Estimates for ideal, clean interfaces

At the estimated r2SCAN+rVV10 level, LiTl(110) (Pm-3m) on BaBiO3(111) (C2/m) (remark: this method failed a lab check: work of separation) shows a separation work of 1.9 J/m2. At the estimated r2SCAN+rVV10 level, PtSi(100) (Pnma) on TaSe3(10-1) (P2_1/m) shows a separation work of 0.82 J/m2. According to estimated r2SCAN+rVV10, ZrTe2(0001) (P-3m1) on CuInSe2(101) (I-42d) (remark: this method failed a lab check: work of separation) has a separation work of 0.25 J/m2. According to estimated r2SCAN+rVV10, Hf5Al3N(10-10) (P6_3/mcm) on Pb2O3(100) (P2_1/c) (remark: this method failed a lab check: work of separation) has a separation work of 3.34 J/m2. According to estimated r2SCAN+rVV10, Fm-3m Co(111) on P42/nmc HfO2(001) (remark: this method failed a lab check: work of separation) has a separation work of 1.42 J/m2. At the estimated r2SCAN+rVV10 level, Y3Ge5(010) (Fdd2) on InVO4(010) (Cmcm) (remark: this method failed a lab check: work of separation) shows a separation work of 2.29 J/m2. At the estimated r2SCAN+rVV10 level, ScGe(111) (Cmcm) on LaRh2(100) (Fd-3m) shows a separation work of 2.92 J/m2. According to estimated r2SCAN+rVV10, Pm-3m SrTl(110) on Pm-3m YbPd(111) has a separation work of 1.89 J/m2. According to estimated r2SCAN+rVV10, Fm-3m InTe(110) on Pm-3m TmAu(111) has a separation work of 1.97 J/m2. According to estimated r2SCAN+rVV10, Pd4S(001) (P-42_1c) on TlCl(100) (Pm-3m) (remark: this method failed a lab check: work of separation) has a separation work of 1.07 J/m2. According to estimated r2SCAN+rVV10, PaN(111) (Fm-3m) on PtSi(100) (Pnma) has a separation work of 4.37 J/m2. At the estimated r2SCAN+rVV10 level, ZnSnP2(100) (I-42d) on PbTiO3(110) (Pm-3m) shows a separation work of 1.05 J/m2.